# Surrogate-model predictions for known or invented materials (not first-principles results)

When non-crystalline GeAsSe (atomic ratio Ge:As:Se = 52:3:45) is calculated with ML-r2SCAN with HSE06's shift (remark: a learned potential made the glass; this method failed a lab check), the estimated Tauc gap energy E_T is 0.7 eV. We ran ML-r2SCAN with HSE06's shift on non-crystalline Al30.1P4.8Nb2.2O62.8 (remark: a learned potential made the glass; this method failed a lab check) and found that its estimated Tauc gap energy E_T is 4.7 eV. We ran ML-r2SCAN with HSE06's shift on non-crystalline B–Si–O–N (30.7 at.% B, 12.5 at.% Si, 28.4 at.% O and 28.4 at.% N) (remark: a learned potential made the glass; this method failed a lab check) and found that its estimated Tauc gap energy E_T is 4.9 eV. When non-crystalline PbAgSiTe (atomic ratio Pb:Ag:Si:Te = 38:14:20:28) is calculated with ML-r2SCAN with HSE06's shift (remark: a learned potential made the glass; this method failed a lab check), the estimated Tauc gap energy E_T is 0.7 eV. We ran ML-r2SCAN with HSE06's shift on non-crystalline Ga17.8Ta15.8O66.3 (remark: a learned potential made the glass; this method failed a lab check) and found that its estimated Tauc gap energy E_T is 4.8 eV. When amorphous Bi46Ta28As14Pb12 oxide is calculated with ML-r2SCAN with HSE06's shift (remark: a learned potential made the glass; this method failed a lab check), the estimated Tauc gap energy E_T is 3.8 eV. When non-crystalline AlMgTe (atomic ratio Al:Mg:Te = 32:19:49) is calculated with ML-r2SCAN with HSE06's shift (remark: a learned potential made the glass; this method failed a lab check), the estimated Tauc gap energy E_T is 2.2 eV. We ran ML-r2SCAN with HSE06's shift on non-crystalline Zn41.5Al6.8O51.7 (remark: a learned potential made the glass; this method failed a lab check) and found that its estimated Tauc gap energy E_T is 2.5 eV. When non-crystalline Ga29.4Ti8.8O61.8 is calculated with ML-r2SCAN with HSE06's shift (remark: a learned potential made the glass; this method failed a lab check), the estimated Tauc gap energy E_T is 4.2 eV. When non-crystalline Si–Ba–O–N (33.6 at.% Si, 2.1 at.% Ba, 54 at.% O and 10.3 at.% N) is calculated with ML-r2SCAN with HSE06's shift (remark: a learned potential made the glass; this method failed a lab check), the estimated Tauc gap energy E_T is 5.8 eV. When non-crystalline Si32.5Y1O66.5 is calculated with ML-r2SCAN with HSE06's shift (remark: a learned potential made the glass; this method failed a lab check), the estimated Tauc gap energy E_T is 7.4 eV. When non-crystalline Ta20.2Al7Nb3.4O69.4 is calculated with ML-r2SCAN with HSE06's shift (remark: a learned potential made the glass; this method failed a lab check), the estimated Tauc gap energy E_T is 4.6 eV. We ran ML-r2SCAN with HSE06's shift on non-crystalline GeTeSe (atomic ratio Ge:Te:Se = 11:78:11) (remark: a learned potential made the glass; this method failed a lab check) and found that its estimated Tauc gap energy E_T is 0.6 eV. When non-crystalline SiAsSb (atomic ratio Si:As:Sb = 58:14:28) is calculated with ML-r2SCAN with HSE06's shift (remark: a learned potential made the glass; this method failed a lab check), the estimated Tauc gap energy E_T is 0.8 eV. We ran ML-r2SCAN with HSE06's shift on non-crystalline Si–Y–Mg–O–N (26.4 at.% Si, 7.9 at.% Y, 5.1 at.% Mg, 42.4 at.% O and 18.2 at.% N) (remark: a learned potential made the glass; this method failed a lab check) and found that its estimated Tauc gap energy E_T is 5.1 eV. We ran ML-r2SCAN with HSE06's shift on non-crystalline Si–Al–B–Zr–O–N (14.8 at.% Si, 14 at.% Al, 6 at.% B, 5.2 at.% Zr, 39.6 at.% O and 20.4 at.% N) (remark: a learned potential made the glass; this method failed a lab check) and found that its estimated Tauc gap energy E_T is 4.1 eV.